Estimated by a model fitted to DFT

We ran estimated HSE06 hybrid DFT on the Be_{Hf}–Mn_{Hf} center in monoclinic HfO₂ in P2₁/c and found that its association energy (positive = bound) for neutral pair from neutral constituents is 0.98 eV.

When the Cl_{As}–Nᵢ center in cubic GaAs is calculated with ML-HSE06 hybrid DFT (remark: shallow levels aren't counted), the (+/−) charge transition level above the VBM is 1.3 eV.

When vacancy-assisted diffusion of substitutional silicon on phosphorus sites in zinc blende GaP (charge state +2) is calculated with estimated r2SCAN meta-GGA, the migration barrier is 2.54 eV.

We ran ML-estimated HSE06 hybrid DFT on the N_{O}–Zn_{Si} center in alpha-quartz SiO₂ and found that its association energy (positive = bound) for N_{O}• + Zn_{Si}• → (N_{O}-Zn_{Si})•• is 3.87 eV.

When interstitial C next to interstitial Si in diamond cubic Si in Fd-3m is calculated with surrogate HSE06 hybrid DFT, the association energy (positive = bound) for EF at the CBM is 3.09 eV.

We ran surrogate HSE06 hybrid DFT on the Ga_{O}–Ta_{Hf} center in ordered Hf₀.₅Zr₀.₅O₂ in Pc (chemically ordered alloy) and found that its association energy (positive = bound) for Ga_{O}′′ + Ta_{Hf}• → (Ga_{O}-Ta_{Hf})′ is 1.28 eV.

We ran ML-HSE06 hybrid DFT on vacancy-assisted diffusion of substitutional rhenium on silicon sites in 3C-SiC (charge state 0) and found that its migration barrier is 5.13 eV.

We ran ML-predicted HSE06 hybrid DFT on the Si_{O}–Hᵢ center in beta-Ga₂O₃ in C2/m (remark: shallow levels aren't counted) and found that its (+/−) charge transition level above the VBM is 2.94 eV.

We ran ML-estimated HSE06 hybrid DFT on B on Ge's site next to O on Ge's site in zinc-blende SiGe in F-43m (an ordered alloy) and found that its association energy (positive = bound) for B_{Ge}′ + O_{Ge}• → (B_{Ge}-O_{Ge})× is 0.36 eV.

When Ga on Zn's site next to interstitial N in zinc-blende ZnSe in F-43m is calculated with estimated HSE06 hybrid DFT, the association energy (positive = bound) for Ga_{Zn}• + Nᵢ× → (Ga_{Zn}-Nᵢ)• is 0.29 eV.

We ran ML-estimated HSE06 hybrid DFT on the Ge_{Al}–Sn_{Al} center in theta-Al₂O₃ and found that its association energy (positive = bound) for neutral pair from neutral constituents is 1.32 eV.

We ran ML-HSE06 hybrid DFT on the As_{N}–Y_{Ga} center in wurtzite GaN (remark: shallow levels aren't counted) and found that its (+/0) charge transition level above the VBM is 0.62 eV.